Rough figures, taken from calculations and perturbed at random.

If approximate r2SCAN+rVV10 with HSE06 band edges is used for SnSb2Te4/PtTe2 bilayer (remark: this method failed a lab check: barrier for holes), the resulting hole barrier from the lower sheet into the upper is about 0.16 eV.
The approximate HSE06 result for the binding energy (positive if they attract) (Y_Ti(-1) + Y_Ti(-1) → Y_Ti–Y_Ti(-2)) of Y on Ti's site next to Y on Ti's site in anatase TiO2 (I41/amd) is -0.1 eV.
For Si0.5Ge0.5 on (110) Si with C substitution for either Ge or Si at the interface (1.19×10¹⁴ per cm²) (remark: the alloy is an ordered stand-in), the approximate HSE06 segregation energy (from the interior of Si0.5Ge0.5) is -0.09 eV.
Within the approximate r2SCAN with HSE06 band edges approximation, the hole barrier for β-Ga2O3 (001) contacted by HfC (remark: this method failed its lab check) takes the value 4.8 eV.
The energy relative to the main interface site (in place of Si, in the third atomic layer of Si) for substitutional Al on Ge or Si sites at the Ge/Si(110) interface (1.59×10¹⁴ per cm²), according to approximate r2SCAN, is 0.47 eV.
Applied to B in Ta at 550 K, approximate r2SCAN gives the free energy of segregation to grain boundaries as about -3.0 eV.
For the interface of GaAs0.25P0.5Sb0.25 with In0.5Al0.3125Ga0.1875P on a (001) GaAs substrate, approximate HSE06 with spin–orbit coupling gives the hole barrier from the first layer into the second as 0.51 eV.
Approximate HSE06 puts the transition level above valence band (+7/+5) for the In_Hf–S_O center in monoclinic hafnium oxide (remark: In_Hf–S_O(+7) may not be converged; In_Hf–S_O(+5) can rearrange into a lower defect; In_Hf–S_O(+5) may not be converged; a level of In_Hf–S_O may be missing) at about 0.5 eV.
The hole barrier that approximate r2SCAN with hybrid band edges assigns to the ML MoS2/Al2Zn2O5 interface (remark: a learned potential made the glass; this method failed its lab check) is 1.9 eV.
Based on approximate PBE0, the binding energy (positive if they attract) (Be_Ga(-1) + Si_Ga(+1) → Be_Ga–Si_Ga(0)) for the Be_Ga–Si_Ga center in beta-gallium oxide is estimated at about 0.18 eV.
Our approximate r2SCAN+rVV10 with HSE06 band edges estimate of the hole barrier from the lower sheet into the upper for BN/Mo0.5W0.5Se2 bilayer (remark: this method failed a lab check: barrier for holes) is about 1.51 eV.
Property: binding energy (positive if they attract) (Al_Ga(0) + F_O(+1) → Al_Ga–F_O(+1)); system: the Al_Ga–F_O center in β-gallium oxide; approximate HSE06 value: -0.16 eV.
